Machine-learning estimates, not calculations

Task: estimate the ML-estimated r2SCAN+rVV10 result for the I4_1/amd WB (001)/Cmcm ZrSi2 (021) interface.
Answer: work per unit area to separate the interface into two free surfaces 2.99 J/m²

Q: What does ML-estimated r2SCAN+rVV10 give for Im-3m W(110) on Cmcm SnSe(010) (remark: this method failed a lab check: work of separation)?
A: The work per unit area to separate the interface into two free surfaces is 1.88 J/m².

Task: estimate the ML-estimated r2SCAN+rVV10 result for the Im-3m Cr (110)/Ama2 Sr2SnS4 (010) interface (remark: this method failed a lab check: work of separation).
Answer: work per unit area to separate the interface into two free surfaces 1.8 J/m²

Q: What does ML-estimated r2SCAN+rVV10 give for the Pm-3m MgAg (100)/P6_3/mmc Hf (0001) interface?
A: The work per unit area to separate the interface into two free surfaces is 2.78 J/m².

Task: estimate the ML-estimated r2SCAN+rVV10 result for the P4_2/mnm MoO2 (001)/I4/mmm HfH2 (112) interface.
Answer: work per unit area to separate the interface into two free surfaces 2.95 J/m²

Task: estimate the ML-estimated r2SCAN+rVV10 result for the I4/m Ga2Te5 (121)/I4/mmm Th2N2Te (103) interface.
Answer: work per unit area to separate the interface into two free surfaces 0.83 J/m²

Task: estimate the ML-estimated r2SCAN+rVV10 result for Fm-3m Fe3Si(110) on I4/mcm Ta2B(101).
Answer: work per unit area to separate the interface into two free surfaces 4.78 J/m²

Q: What does ML-estimated r2SCAN+rVV10 give for the Pm-3m SrMg (110)/Im-3 IrAs3 (110) interface (remark: this method failed a lab check: work of separation)?
A: The work per unit area to separate the interface into two free surfaces is 2.54 J/m².

Q: What does ML-estimated r2SCAN+rVV10 give for the Cmcm NbB (111)/Fdd2 Au2O3 (010) interface (remark: this method failed a lab check: work of separation)?
A: The work per unit area to separate the interface into two free surfaces is 4.74 J/m².

Q: What does ML-estimated r2SCAN+rVV10 give for the Pnma Ru4Si3 (010)/P-6m2 TaN (11-20) interface?
A: The work per unit area to separate the interface into two free surfaces is 3.55 J/m².

Task: estimate the ML-estimated r2SCAN+rVV10 result for the Fm-3m Pd (111)/F-43m TiPtGe (110) interface (remark: this method failed a lab check: work of separation).
Answer: work per unit area to separate the interface into two free surfaces 4.12 J/m²

Q: What does ML-estimated r2SCAN+rVV10 give for the Cmcm YSi (010)/R-3 MnTiO3 (0001) interface (remark: this method failed a lab check: work of separation)?
A: The work per unit area to separate the interface into two free surfaces is 2.11 J/m².

Task: estimate the ML-estimated r2SCAN+rVV10 result for the R-3m NaRhO2 (10-14)/Pm-3m SrTiO3 (100) interface.
Answer: work per unit area to separate the interface into two free surfaces 1.48 J/m²

Task: estimate the ML-estimated r2SCAN+rVV10 result for the I4/mcm Pt3Ge (211)/Fm-3m Pd (111) interface.
Answer: work per unit area to separate the interface into two free surfaces 3.47 J/m²

Task: estimate the ML-estimated r2SCAN+rVV10 result for the Pm-3m TbMg (100)/P6/mmm VB2 (10-12) interface.
Answer: work per unit area to separate the interface into two free surfaces 3.6 J/m²

Q: What does ML-estimated r2SCAN+rVV10 give for Pm-3m LiTl(110) on P42/mnm Bi2MgO6(110) (remark: this method failed a lab check: work of separation)?
A: The work per unit area to separate the interface into two free surfaces is 3.64 J/m².

Task: estimate the ML-estimated r2SCAN+rVV10 result for I4/mcm Ta5Si3(110) on C2/m CoGe(100).
Answer: work per unit area to separate the interface into two free surfaces 4.13 J/m²

Task: estimate the ML-estimated r2SCAN+rVV10 result for the Pm-3m TmIn3 (100)/P6_3/mmc Na3Sb (0001) interface (remark: this method failed a lab check: work of separation).
Answer: work per unit area to separate the interface into two free surfaces 0.72 J/m²

Q: What does ML-estimated r2SCAN+rVV10 give for the Pnma GeSe (001)/F-43m HoNiSb (110) interface?
A: The work per unit area to separate the interface into two free surfaces is 1.17 J/m².

Q: What does ML-estimated r2SCAN+rVV10 give for TiN(001) on MgWO4(−111) (wolframite structure) (remark: this method failed a lab check: a work of adhesion's change between two substrates)?
A: The reversible work per unit area to separate the interface into two free surfaces is 1.06 J/m².

Task: estimate the ML-estimated r2SCAN+rVV10 result for P4/nmm InBi(001) on P-4m2 HgCdTe2(100) [zincblende (110)] (remark: this method failed a lab check: work of separation).
Answer: work per unit area to separate the interface into two free surfaces 0.28 J/m²

Task: estimate the ML-estimated r2SCAN+rVV10 result for the Fd-3m MgCu2 (100)/P6_3/m Nb3Se4 (10-10) interface.
Answer: work per unit area to separate the interface into two free surfaces 1.49 J/m²

Task: estimate the ML-estimated r2SCAN+rVV10 result for P63/mmc WSe2(0001) on P-3m1 MgBe2N2(10-11).
Answer: work per unit area to separate the interface into two free surfaces 0.44 J/m²

Task: estimate the ML-estimated r2SCAN+rVV10 result for V (110) on a SrO (001) substrate (remark: this method failed a lab check: a work of adhesion's change between two substrates).
Answer: reversible work per unit area to separate the interface into two free surfaces 1.3 J/m²